Estimated by a model fitted to DFT

## HfO2 in Pca21, Ti_Hf-Li_i complex
ML-predicted HSE06 results
binding energy (positive if they attract) (between neutral defects): 2.53 eV